# Neural-network predictions for materials that may not exist

Neutral v<sub>O</sub> in CuMgGe<sub>4</sub>O<sub>10</sub> in P4/ncc (O-rich conditions) was studied in ML-DFT-r2SCAN, where its defect formation energy equals 3.48 eV.

Within ML-r2SCAN+rVV10, glassy Si<sub>0.64</sub>Zr<sub>0.36</sub>O<sub>2</sub> (remark: a learned potential made the glass) is found to have a density of 3.25 g/cm³.

Nd<sub>3</sub>O<sub>3</sub>Se in R-3 was studied in ML-DFT-r2SCAN (remark: without LO-TO splitting), where its top optical phonon equals 460 cm-1.

the In<sub>0.5</sub>Ga<sub>0.5</sub>As<sub>0.1875</sub>P<sub>0.375</sub>Sb<sub>0.4375</sub>/Ga<sub>0.5625</sub>In<sub>0.4375</sub>As heterojunction grown on InP(001) was studied in ML-HSE06 + SOC (remark: this method failed a lab check), where its hole barrier from the first layer into the second equals 0.33 eV.

I on O's site in C16H6O8Pb2 in C2/m was studied in ML-r2SCAN+rVV10 with HSE06 band edges (remark: further charges may be stable), where its transition level above valence band (+1/0) equals 2.09 eV.

Co<sub>22</sub>Sb<sub>8</sub>Pd<sub>3</sub>Pt<sub>3</sub> in R-3 was studied in ML-DFT-r2SCAN, where its plasma frequency equals 2.80 eV.

W<sub>7</sub>Y<sub>8</sub>Se<sub>5</sub>O<sub>48</sub> in P1 was studied in ML-r2SCAN, with HSE06's ε∞, where its static permittivity equals 8.7.

Within ML-DFT-HSE06, HfP<sub>4</sub>O<sub>11</sub> in P4<sub>2</sub>/nnm is found to have an electronic permittivity of 2.60.

Within ML-DFT-r2SCAN, a single ruthenium impurity atom in β-Co is found to have a heat of solution from its element of 0.75 eV.

glassy Sr<sub>0.52</sub>Si<sub>0.37</sub>La<sub>0.11</sub>O<sub>x</sub>N<sub>y</sub> (N/(N+O) = 0.15) was studied in ML-DFT-r2SCAN (remark: a learned potential made the glass), where its formation energy equals -2.91 eV/atom.

the orthorhombic Ca<sub>2</sub>SiO<sub>4</sub> (100)/cubic CaO (100) heterojunction was studied in ML-r2SCAN+rVV10 with HSE06 band edges, where its valence offset (film less substrate) equals -0.95 eV.

Within ML-r2SCAN with HSE06 band edges, H<sub>i</sub> in Ba<sub>4</sub>Sb<sub>6</sub>O<sub>19</sub> in I23 (remark: further charges may be stable) is found to have a transition level above valence band (+1/0) of 2.67 eV.